Output of a DFT surrogate for real and hypothetical materials (not calculations):

Calculations on Zr5Pb3 on ZnO(10-10) with ML-r2SCAN yield a γ_int of -2.43 J m-2.